the PbZrO$_{3}$–Y$_{0.5}$Bi$_{0.5}$ScO$_{3}$ heterointerface, strained to BaSnO$_{3}$ (001) was studied in an ML model of a dielectric-dependent hybrid+SOC (remark: this method failed a lab check), where its conduction-band offset (second layer minus the first layer) equals 0.62 eV.
Within an ML model of a dielectric-dependent hybrid+SOC, KNbO3/KTa0.5Nb0.5O3 on K0.5Ag0.5TaO3(001) (remark: this method failed a lab check) is found to have a conduction-band offset (second layer minus the first layer) of 0.28 eV.
the β-Al$_{1.25}$In$_{0.5}$Ga$_{0.25}$O$_{3}$–β-Al$_{0.25}$In$_{0.25}$Ga$_{1.5}$O$_{3}$ heterointerface, strained to β-Al$_{0.5}$Ga$_{1.5}$O$_{3}$ (010) was studied in an ML model of a dielectric-dependent hybrid+SOC (remark: this method failed a lab check), where its conduction-band offset (second layer minus the first layer) equals -0.39 eV.
Within an ML model of a dielectric-dependent hybrid+SOC, the PbZr$_{0.75}$Ti$_{0.25}$O$_{3}$–Sr$_{0.5}$Pb$_{0.5}$Hf$_{0.75}$Ti$_{0.25}$O$_{3}$ heterointerface, strained to SrTiO$_{3}$ (001) (remark: this method failed a lab check) is found to have a conduction-band offset (second layer minus the first layer) of 0.31 eV.